Task: estimate the ML-r2SCAN+rVV10 result for cubic C(111) with a rhombohedral NaTlO$_{2}$(10$\bar{1}$1) overlayer (remark: this method failed a lab check).
Answer: work of interfacial separation 2.45 J/m2

Q: What does ML-r2SCAN+rVV10 give for Fm-3m TiC(100) on Cmce Ba2PdF6(100) (remark: this method failed a lab check)?
A: The work of interfacial separation is 0.77 J/m2.

Task: estimate the ML-r2SCAN+rVV10 result for β-TeO$_{3}$(01$\bar{1}$2) with a cubic CdS(100) overlayer (remark: this method failed a lab check).
Answer: work of interfacial separation 2.09 J/m2

Q: What does ML-r2SCAN+rVV10 give for NaCl-type ThP(100) with a tetragonal WSi$_{2}$(001) overlayer, lattice match 2 (remark: this method failed a lab check)?
A: The work of interfacial separation is 2.19 J/m2.

Q: What does ML-r2SCAN+rVV10 give for cubic CdSe(100) with a B3 BeTe(110) overlayer (remark: this method failed a lab check)?
A: The work of interfacial separation is 0.43 J/m2.

Task: estimate the ML-r2SCAN+rVV10 result for R32 Ni3S2(10-11) on Pbcn Mo2C(010) (remark: this method failed a lab check).
Answer: work of interfacial separation 3.15 J/m2

Q: What does ML-r2SCAN+rVV10 give for cubic Mg$_{2}$Ge(111) with a hexagonal GaS(0001) overlayer (remark: this method failed a lab check)?
A: The work of interfacial separation is 0.34 J/m2.

Task: estimate the ML-r2SCAN+rVV10 result for tetragonal CuAl$_{2}$(101) with a trigonal Ta$_{2}$C(10$\bar{1}$0) overlayer (remark: this method failed a lab check).
Answer: work of interfacial separation 4.16 J/m2

Q: What does ML-r2SCAN+rVV10 give for P4/nmm LaOBr(001) on P-3m1 BaMg2P2(0001) (remark: this method failed a lab check)?
A: The work of interfacial separation is 0.32 J/m2.

Q: What does ML-r2SCAN+rVV10 give for cubic La(111) with a rhombohedral B$_{6}$P(10$\bar{1}$1) overlayer (remark: this method failed a lab check)?
A: The work of interfacial separation is 3.58 J/m2.

Q: What does ML-r2SCAN+rVV10 give for hexagonal MoTe$_{2}$(0001) with a bcc Cs(111) overlayer, lattice match 2 (remark: this method failed a lab check)?
A: The work of interfacial separation is 0.57 J/m2.

Task: estimate the ML-r2SCAN+rVV10 result for layered LiNbO$_{2}$(0001) with a body-centered cubic Li(100) overlayer (remark: this method failed a lab check).
Answer: work of interfacial separation 0.97 J/m2